Surrogate-model predictions

{"formula": "tetragonal GeO2", "case": "As substituting for O and substitutional P on the O site side by side", "xc": "ML-estimated HSE06", "Fermi-level-dependent binding energy at the valence band's top [eV]": -2.97}
{"formula": "monoclinic HfO2", "case": "interstitial F next to interstitial N", "xc": "surrogate HSE06", "energy lowering upon pairing, F_i(-1) + N_i(-1) → F_i–N_i(-2) [eV]": 0.18}
{"formula": "wurtzite GaN", "sg": "P63mc", "case": "complex of an Y_Ga substitution and a hydrogen interstitial", "xc": "ML-predicted HSE06", "binding energy (positive if they attract) (between neutral defects) [eV]": 0.54}
{"formula": "HfSiO4", "sg": "I41/amd", "case": "Ti occupying one Hf site immediately neighbouring N occupying one O site", "xc": "ML-HSE06", "binding energy (positive if they attract) (N_O(+2) + Ti_Hf(0) → N_O–Ti_Hf(+2)) [eV]": 0.64}
{"formula": "zinc-blende GaAs", "case": "interstitial Ni and Mn at a site normally held by Ga on neighbouring sites", "xc": "estimated HSE06", "binding energy of the complex formed via Mn_Ga(-1) + Ni_i(0) → Mn_Ga–Ni_i(-1) [eV]": 0.34}
{"formula": "3C-SiC", "case": "complex of F in place of one C atom and Ru at a Si site", "xc": "surrogate HSE06", "binding energy at E_F = mid-gap [eV]": 0.83}
{"formula": "wurtzite AlN", "case": "tin at an aluminum site beside carbon replacing a nitrogen atom", "xc": "surrogate HSE06", "binding energy (positive if they attract) (C_N(-1) + Sn_Al(+1) → C_N–Sn_Al(0)) [eV]": 1.4}
{"formula": "rhombohedral LaAlO3", "case": "beryllium at an aluminum site next to substitutional germanium on the aluminum sublattice", "xc": "ML-predicted HSE06", "binding energy (positive if they attract) (Be_Al(0) + Ge_Al(+1) → Be_Al–Ge_Al(+1)) [eV]": 0.13}
{"formula": "InGaZnO4", "sg": "P2/m", "case": "empty Zn lattice site and a single P atom replacing In side by side, an ordered alloy", "xc": "ML-HSE06", "defect-pair binding energy for P_In(+2) + v_Zn(-2) → P_In–v_Zn(0) [eV]": 1.62}
{"formula": "α-quartz SiO2", "sg": "P3221", "case": "substitutional Ag on the Si sublattice next to Ge substituting for Si", "xc": "surrogate HSE06", "energy gain upon Ag_Si(+1) + Ge_Si(0) → Ag_Si–Ge_Si(+1) [eV]": 0.18}
{"formula": "alpha-aluminum(III) oxide", "sg": "R-3c, rhombohedral", "case": "complex of a Hf atom occupying an Al lattice site and the vanadium interstitial", "xc": "surrogate HSE06 hybrid DFT", "binding energy Eb (isolated defects minus complex) for (Hf_Al–vanadium_i)⁻ from Hf_Al⁰ + vanadium_i⁻ [eV]": 2.19}
{"formula": "cubic BN", "case": "Sn on B's site next to interstitial Mn", "xc": "surrogate HSE06", "binding energy of the pair in charge state +2 [eV]": -0.33}
{"formula": "HfZrO4", "sg": "Pc", "case": "O interstitial as a nearest neighbour of an empty Zr lattice site, an ordered alloy", "xc": "ML-HSE06", "charge-conserving binding energy for v_Zr(0) + O_i(0) → v_Zr–O_i(0) [eV]": 2.2}
{"formula": "β-Ga2O3", "case": "N_O-Sn_Ga pair", "xc": "surrogate HSE06", "binding energy with the Fermi level at the conduction band's bottom [eV]": 0.77}
{"formula": "diamond", "case": "In_C substitutional defect in the first coordination shell of the Be-on-C substitution", "xc": "ML-estimated HSE06", "complex binding energy, Be_C(-1) + In_C(-1) → Be_C–In_C(-2) [eV]": 1.19}
{"formula": "monoclinic ZrO₂", "case": "pair made of interstitial vanadium and interstitial hydrogen", "xc": "estimated HSE06", "pair binding energy for Hᵢ⁻ + vanadiumᵢ⁺ ⇌ (Hᵢ-vanadiumᵢ)⁰ (> 0 is attractive) [eV]": 1.01}